Task: estimate the ML-r2SCAN on a learned potential's paths result for In migration by the interstitial mechanism in YbPdInGa (Pnma) (path: the easiest).
Answer: diffusion barrier 0.30 eV

Task: estimate the ML model of a dielectric-dependent hybrid with spin–orbit coupling result for PbTi0.25Ge0.75O3/PbHfO3 on NdGaO3(001) (remark: this method failed a lab check).
Answer: VBO (PbTi0.25Ge0.75O3 − PbHfO3) -0.07 eV

Q: What does ML-r2SCAN with HSE06's shift give for 53.7La2O3·34.7PbO·11.6Al2O3 glass (remark: a learned potential made the glass; this method failed a lab check)?
A: The predicted Tauc band gap is 3.27 eV.

Q: What does ML-r2SCAN+rVV10 give for BiGeS4 (C2/m)?
A: The average linear thermal expansivity at T = 300 K is 14.9 ×10⁻⁶ K⁻¹.

Q: What does ML-r2SCAN+rVV10 give for triclinic Na6Li6Ge3Sb4Te12Se6 (P-1)?
A: The incompressibility is 22.9 GPa.

Task: estimate the ML-r2SCAN+rVV10 result for Hf72H28 glass (density 2.261 g/cm³) (remark: a learned potential made the glass).
Answer: per-atom formation energy -0.14 eV/atom

Task: estimate the ML-r2SCAN+rVV10 result for the (0001) facet of hexagonal SrNi3 (P63/mmc).
Answer: specific surface energy 0.98 J/m2

Q: What does ML-r2SCAN+rVV10 give for double-layer GeBi2Se4 (remark: this method failed a lab check)?
A: The reversible work of separation per unit interface area is 0.302 J/m2.

Q: What does ML-HSE06 with spin–orbit coupling give for the InGaP (In content 31.25%)–AlGaP (Al content 68.75%) heterointerface (substrate: GaAs(001)) (remark: this method failed a lab check)?
A: The CBO (Al0.6875Ga0.3125P − In0.3125Ga0.6875P) is -0.41 eV.

Q: What does ML-r2SCAN give for Al2GaAg2Au6 (P-3m1)?
A: The ω_p is 6.63 eV.

Task: estimate the ML-r2SCAN result for rhombohedral La5Y2In (R3).
Answer: ω_p 1.88 eV

Task: estimate the ML-r2SCAN+rVV10 with HSE06 band edges result for the cubic YSe(100)/cubic IrAs3(110) interface, lattice match 3 (remark: this method failed a lab check).
Answer: n-type SBH 1.07 eV

Q: What does ML-r2SCAN give for glassy tin zirconium oxynitride (Zr/(Sn+Zr) = 0.3, N/(N+O) = 0.54) (remark: a learned potential made the glass)?
A: The total dielectric constant (electronic + ionic) is 23.9.

Q: What does ML-HSE06 give for the (010) surface of Na3NbO4 (P2/c) (from the bulk band edges)?
A: The ionisation energy is 6.01 eV.

Q: What does ML-HSE06 with spin–orbit coupling give for the InP–ZnMgSe (Zn content 56.25%) heterointerface (substrate: InP(110)) (remark: this method failed a lab check)?
A: The CBO (Zn0.5625Mg0.4375Se − InP) is 0.37 eV.

Task: estimate the ML-r2SCAN with HSE06 band edges result for Mg_Ho in orthorhombic Ho2PoS2 (Immm) (at the defect's most favorable μ limit) (remark: further charges may be stable).
Answer: formation energy (E_F = E_g/2) 0.57 eV

Q: What does ML-r2SCAN+rVV10 give for V_Sb× in orthorhombic GaSbS3 (Pnma) (at the Sb-rich extreme)?
A: The formation energy E_f is 3.00 eV.

Task: estimate the ML-r2SCAN+rVV10 with HSE06 band edges result for rhombohedral Al2O3(01-12) grown on orthorhombic YCuS2(100).
Answer: VBO (Al2O3 − YCuS2) -3.12 eV

Q: What does ML-r2SCAN give for Ta0.5Si0.5O1.527N0.482 glass (remark: a learned potential made the glass)?
A: The ΔE_form is -2.39 eV/atom.

Q: What does ML-r2SCAN give for the Au3La/a-HfO2 interface (remark: a learned potential made the glass)?
A: The work of separation W_sep without relaxation is 2.15 J/m2.

Q: What does ML-r2SCAN give for Zr40Co9B51 glass (remark: a learned potential made the glass)?
A: The per-atom formation energy is -0.46 eV/atom.

Task: estimate the ML-r2SCAN+rVV10 result for bilayer VS2Cl2 (remark: this method failed a lab check).
Answer: reversible work of separation per unit interface area 0.223 J/m2

Q: What does ML-r2SCAN+rVV10 give for triclinic MoP4O13 (P-1)?
A: The effective mass of a hole (m*_h) is 12.8 m0.

Task: estimate the ML-r2SCAN result for triclinic ZnAl3SiP5 (P1).
Answer: predicted energy band gap 1.87 eV